Crystal & Space group & Theory & Elastic constant (C33) [GPa] \\
\hline
Hf14 Se5 & Pnma & ML-r2SCAN & 195 \\
Ac1 O6 Pb2 Sb1 & C2/c & ML-r2SCAN & 163 \\